Task: estimate the ML-r²SCAN+rVV10 result for an In(101) coating on Ti-terminated PbTiO₃(100) (remark: this method failed a lab check).
Answer: work of separation W_sep 0.69 J/m^2